monoclinic AuAgSiSe3(110) surface [Cc] by ML-r²SCAN+rVV10 -> surface energy γ 0.38 J/m²